A fitted model's guesses for materials that may not exist (not first-principles results):

Compound & Space group & Functional & Remark & Result \\
\hline
amorphous In0.9Nb0.1O1.6 on 4H-SiC & - & ML-r2SCAN with hybrid band edges & a learned potential made the glass; this method failed a lab check & ΔE_c (In0.9Nb0.1O1.6 minus 4H-SiC) -1.85 eV \\
CoNi4Zn2Si8 & I4/m & ML-r2SCAN & - & predicted energy gap 0.00 eV \\